Estimated by a model fitted to DFT

MgO (magnesium oxide) in Fm-3m, No. 225, (Te_O–K_i) defect complex by surrogate HSE06 → binding energy (positive if they attract) (Te_O(+4) + K_i(+1) → Te_O–K_i(+5)) -0.97 eV